Machine-learning estimates, not calculations

{"formula": "face-centered cubic Al(110) deposited on rhombohedral RbHoO2(10-14)", "xc": "ML-predicted r²SCAN+rVV10", "remark": "this method failed a lab check: work of separation", "ideal work of separation (W_sep) [J m-2]": 0.85}
{"formula": "hexagonal LaZn5(0001) deposited on orthorhombic PbO(100)", "xc": "ML-predicted r²SCAN+rVV10", "remark": "this method failed a lab check: work of separation", "ideal work of separation (W_sep) [J m-2]": 0.57}
{"formula": "hexagonal TaSi2(10-10) deposited on rutile-type RuO2(110)", "xc": "ML-predicted r²SCAN+rVV10", "ideal work of separation (W_sep) [J m-2]": 3.62}
{"formula": "P63/mmc Ti3SiC2(0001) on P42/mnm Bi2MgO6(101)", "xc": "ML-predicted r²SCAN+rVV10", "remark": "this method failed a lab check: work of separation", "ideal work of separation (W_sep) [J m-2]": 7.59}
{"formula": "tetragonal HfH2(112) deposited on CsCl-type HoRh(110)", "xc": "ML-predicted r²SCAN+rVV10", "ideal work of separation (W_sep) [J m-2]": 3.17}
{"formula": "F-43m CdSe(100) on P63/mmc Na3As(0001)", "xc": "ML-predicted r²SCAN+rVV10", "ideal work of separation (W_sep) [J m-2]": 1}
{"formula": "Im-3m Na(110) on Pm-3n V3Sb(100)", "xc": "ML-predicted r²SCAN+rVV10", "ideal work of separation (W_sep) [J m-2]": 1.18}
{"formula": "I4/mcm Mo5Si3(100) on Fm-3m Pt(111)", "xc": "ML-predicted r²SCAN+rVV10", "ideal work of separation (W_sep) [J m-2]": 4.87}
{"formula": "rhombohedral KNdTe2(10-14) deposited on trigonal Si3N4(10-10)", "xc": "ML-predicted r²SCAN+rVV10", "ideal work of separation (W_sep) [J m-2]": 1.35}
{"formula": "tetragonal CdSnP2(110) deposited on NaCl-type TbN(100)", "xc": "ML-predicted r²SCAN+rVV10", "ideal work of separation (W_sep) [J m-2]": 0.91}
{"formula": "tetragonal Fe2B(101) deposited on cubic SrTl(100)", "xc": "ML-predicted r²SCAN+rVV10", "ideal work of separation (W_sep) [J m-2]": 2.27}
{"formula": "cubic LaSb(100) deposited on cubic ZnSe2(100)", "xc": "ML-predicted r²SCAN+rVV10", "remark": "this method failed a lab check: work of separation", "ideal work of separation (W_sep) [J m-2]": 1.01}
{"formula": "Sc(0001)/LaAlO3(10−14) (rhombohedral perovskite structure)", "xc": "ML-predicted r²SCAN+rVV10", "remark": "this method failed a lab check: a work of adhesion's change between two substrates", "separation work [J m-2]": 2.56}
{"formula": "body-centered cubic Nb(110) deposited on tetragonal Y2BiO2(001)", "xc": "ML-predicted r²SCAN+rVV10", "ideal work of separation (W_sep) [J m-2]": 2.95}
{"formula": "cubic KHgF3(100) deposited on hexagonal GaN(10-10)", "xc": "ML-predicted r²SCAN+rVV10", "ideal work of separation (W_sep) [J m-2]": 2.43}
{"formula": "orthorhombic TiSi(001) deposited on hexagonal C(0001)", "xc": "ML-predicted r²SCAN+rVV10", "ideal work of separation (W_sep) [J m-2]": 0.52}
{"formula": "cubic TiC(100) deposited on tetragonal FeGa3(001)", "xc": "ML-predicted r²SCAN+rVV10", "remark": "this method failed a lab check: work of separation", "ideal work of separation (W_sep) [J m-2]": 2.13}
{"formula": "R-3m Y2C(10-14) on P63/mmc NiSb(10-10)", "xc": "ML-predicted r²SCAN+rVV10", "ideal work of separation (W_sep) [J m-2]": 1.83}
{"formula": "tetragonal CuAu(101) deposited on trigonal Sc2C(0001)", "xc": "ML-predicted r²SCAN+rVV10", "ideal work of separation (W_sep) [J m-2]": 3.37}
{"formula": "cubic LaNi2(111) deposited on cubic HoTe(100)", "xc": "ML-predicted r²SCAN+rVV10", "ideal work of separation (W_sep) [J m-2]": 1.53}
{"formula": "cubic Sc3InN(100) deposited on orthorhombic Te2SO7(010)", "xc": "ML-predicted r²SCAN+rVV10", "remark": "this method failed a lab check: work of separation", "ideal work of separation (W_sep) [J m-2]": 1.46}
{"formula": "P63/mmc Ti3SiC2(0001) on P-3m1 CaI2(0001)", "xc": "ML-predicted r²SCAN+rVV10", "remark": "this method failed a lab check: work of separation", "ideal work of separation (W_sep) [J m-2]": 0.18}
{"formula": "trigonal NiTe2(0001) deposited on cubic ScPt3(111)", "xc": "ML-predicted r²SCAN+rVV10", "ideal work of separation (W_sep) [J m-2]": 1.96}
{"formula": "Fm-3m YH2(111) on Pmmn Cu3Sn(001)", "xc": "ML-predicted r²SCAN+rVV10", "ideal work of separation (W_sep) [J m-2]": 1.56}